Surrogate-model predictions for materials that may not exist

We ran ML-r2SCAN+rVV10 on Rb2ZnSe2 (space group Pbam) and found that its effective mass (holes) is 2.16 mₑ.
When CaZrPt2Zn (space group I-4m2) is calculated with ML-DFT-r2SCAN, the formation energy is -0.91 eV atom⁻¹.
When PbZrO4 (space group Pnc2) is calculated with ML-r2SCAN and r2SCAN+rVV10, the high-frequency dielectric constant ε_∞ is 5.35.
When Fe on Ge's site in Fe2Ge2O7 (space group C2/c) is calculated with ML-DFT-HSE06 (remark: further charges may be stable), the charge-state transition level (0/−) referenced to the VBM is 1.44 eV.